# Approximate values from a learned model for possibly hypothetical materials (not calculations)

formula; symmetry; system; functional; remark; result
Sr3Pd2Zn9; C2/m; (001) surface; ML-r2SCAN; -; surface energy 0.75 J/m²
Zr3Ba on amorphous HfO2 with 4.5 O/nm² between them; -; -; ML-r2SCAN; a learned potential made the glass; unrelaxed work of separation 2.95 J/m²
amorphous Al67Au15Sc18; -; -; ML-r2SCAN; a learned potential made the glass; formation energy -0.32 eV/atom
MnCu3P2; No. 166; (0001) face; ML-RPBE; -; adsorption energy of O by RPBE 1.01 eV
Ca3La6Se12S2; No. 148; -; ML-HSE06; -; estimated band gap 0.83 eV
tetragonal CoPt(001)/tetragonal barium ditelluride (100) interface; -; -; ML-r2SCAN+rVV10 with HSE06 band edges; this method failed a lab check; electron barrier 1.10 eV
Sr3Lu2O6; C2/m; -; ML-r2SCAN; -; estimated band gap 3.81 eV
Ce2BiO2; No. 139; -; ML-r2SCAN; -; resistivity at 300 K 56 μΩ cm
CsInBiSb3; No. 62; -; ML-G0W0 with spin-orbit coupling; -; estimated band gap 0.66 eV
Rb2CaSe4; No. 87; -; ML-r2SCAN; -; estimated band gap 1.27 eV
C16H10N4; No. 2; -; ML-r2SCAN+rVV10; -; estimated band gap 2.18 eV
Ge2SeCl2; No. 36; oxygen replacing chlorine (O_Cl); ML-HSE06; further charges may be stable; transition level above valence band (0/-1) 0.35 eV